compound & symmetry & case & method & remark & result \\
\hline
AlFe2Ho & Cmm2, no. 35 & - & ML-r2SCAN meta-GGA & - & unscreened plasma energy of free electrons 2.90 eV \\
K2TlGaF6 & Fm-3m & - & ML-HSE06 hybrid DFT & - & estimated least direct gap 6.18 eV \\
Tl$_2$Nb$_6$PaCl$_{18}$ & No. 148 & at T = 300 K & ML-r2SCAN+U & - & median lifetime (heat carriers) 3.31 ps \\
Ca$_{15}$Mg$_6$Cu$_9$O$_{40}$ & No. 166 & - & ML-r2SCAN meta-GGA & - & unscreened plasma energy of free electrons 1.05 eV \\
Ir(001) on Pd2Si(11−21) (Fe2P structure) & - & - & ML-r2SCAN+rVV10 & this method failed a lab check & contact angle 77 degrees \\
ScCa$_2$Pt$_4$Zn & No. 166 & - & ML-r2SCAN meta-GGA & - & reflectance (650 nm) 67.0 % \\
SrAgSi & No. 109 & - & ML-r2SCAN meta-GGA & - & interband ε2 (0.75 eV) 20.4 \\
RhPdBi$_6$ & No. 229 & - & ML-r2SCAN meta-GGA & - & interband ε2 (0.5 eV) 95 \\
La$_8$Co$_3$O$_{16}$ & No. 1 & - & ML-HSE06 hybrid DFT & - & electronic polarisability 57.3 Å³ per formula unit \\
Cu2InAlS4 & I-42m & at 300 K & ML-r2SCAN+rVV10 & - & frequency below which heat is carried (50%) 34.5 cm-1 \\
Cu$_9$InGa$_2$ & No. 123 & - & ML-r2SCAN meta-GGA & - & interband ε2 (0.75 eV) 14.9 \\
Ba2Ir2Sn2N & C2/m & - & ML-r2SCAN meta-GGA & - & elastic constant (C11) 97 GPa \\